Estimated by a model fitted to DFT

β-Ga2O3, K at an interstitial site with Ge at a site normally held by Ga as its nearest neighbour; ML-predicted HSE06 (remark: shallow levels aren't counted); location of ε(+2/0) above the valence band edge 4.09 eV
α-quartz SiO2 (P3221), nearest-neighbor pair of iron at a silicon site and an As_O substitution; ML-estimated HSE06 (remark: shallow levels aren't counted); transition level above valence band (0/-1) 4.21 eV
monoclinic HfO2 (P21/c), extra, interstitial Cu atom beside a Cr interstitial; surrogate HSE06 (remark: shallow levels aren't counted); ε(+1/0) referenced to the valence band edge 4.53 eV
diamond cubic Si (Fd-3m), Cl on the Si sublattice with a single Sb atom replacing Si as its nearest neighbour; ML-predicted HSE06 (remark: shallow levels aren't counted); transition level above valence band (+1/0) 0.85 eV
bulk hexagonal BN, complex of Sr occupying one B site and Mg occupying one B site at nearest-neighbour separation; surrogate HSE06 (remark: shallow levels aren't counted); +1/0 level, VBM-referenced 1.38 eV
Hf0.5Zr0.5O2 in hafnia's polar orthorhombic form, with Hf and Zr in alternate (001) planes, complex of an Al_Zr substitution and substitutional Ti on the Zr sublattice; ML-HSE06 (remark: shallow levels aren't counted); transition level above valence band (0/-1) 1.02 eV
wurtzite ZnO (P63mc), N substituting for O paired with Si at an O site; estimated HSE06 (remark: shallow levels aren't counted); ε(+1/-1) − E_V 2 eV
wurtzite GaN (P63mc), nearest-neighbor pair of a W atom occupying a Ga site and substitutional Al on the Ga sublattice; surrogate HSE06 (remark: shallow levels aren't counted); E(+2/+1) − E_VBM 1.87 eV
4H-SiC, complex of S on the C sublattice and the F-on-C substitution at nearest-neighbour separation; estimated HSE06 (remark: shallow levels aren't counted); +2/+1 level, VBM-referenced 2.04 eV
w-AlN, vacancy on the N sublattice and Mn occupying one Al site side by side; estimated HSE06 (remark: shallow levels aren't counted); ε(+3/+2) − E_V 0.49 eV
α-Al2O3, 1NN complex of one Cr atom in an interstitial position with the Ge-on-Al substitution; surrogate HSE06 (remark: shallow levels aren't counted); ε(+4/+3) above the valence band maximum 1.12 eV
cubic diamond (C), substitutional Mo on the C site and a single P atom replacing C on neighbouring sites; ML-HSE06 (remark: shallow levels aren't counted); ε(-1/-2) above the valence band maximum 5.25 eV
beta-Si3N4 (P63/m), Al_Si-Ga_N pair; estimated HSE06 (remark: shallow levels aren't counted); transition level above valence band (-1/-2) 4.6 eV